## Sr5Sb4 [Cmce], interstitial H
ML-r2SCAN+rVV10 with HSE06 band edges results
remark: further charges may be stable
transition level above valence band (0/-1): 0.2 eV

## LuAsP4 [P21/m], interstitial P
ML-HSE06 hybrid DFT results
remark: further charges may be stable
transition level above valence band (0/-1): 0.7 eV

## Na6CdCl8 (sodium cadmium chloride) [Fm-3m], S(Cl) center
ML-HSE06 hybrid DFT results
remark: further charges may be stable
transition level above valence band (0/-1): 2.5 eV

## BaCa2Bi2 intermetallic [P-3m1], V(Ba) center
ML-HSE06 hybrid DFT results
remark: further charges may be stable
transition level above valence band (0/-1): 0.1 eV

## Ca11Al14O32 (calcium aluminum oxide) [C2], O(i) center
ML-r2SCAN with HSE06 band edges results
remark: further charges may be stable
transition level above valence band (0/-1): 2.5 eV

## LiTaO2 (lithium tantalum oxide) [P63/mmc], N(O) center
ML-r2SCAN with HSE06 band edges results
remark: further charges may be stable
transition level above valence band (0/-1): 0.2 eV

## SrSn3S4 (strontium tin sulfide) [Pm], N(S) center
ML-HSE06 hybrid DFT results
remark: further charges may be stable
transition level above valence band (0/-1): 0.0 eV

## Sb2Te3 [R-3m], Si(Sb) center
ML-HSE06 hybrid DFT results
remark: further charges may be stable
transition level above valence band (0/-1): 0.0 eV

## GdSiS3 [R-3], Al(Si) center
ML-r2SCAN with HSE06 band edges results
remark: further charges may be stable
transition level above valence band (0/-1): 0.7 eV

## Ga5P3Se3 [Pmm2], P(Ga) center
ML-HSE06 hybrid DFT results
remark: further charges may be stable
transition level above valence band (0/-1): 1.3 eV

## CdInSbTe [R3m], Si(Sb) center
ML-HSE06 hybrid DFT results
remark: further charges may be stable
transition level above valence band (0/-1): 0.0 eV

## NbS3 [P21/c], As on S's site
ML-HSE06 hybrid DFT results
remark: further charges may be stable
transition level above valence band (0/-1): 0.9 eV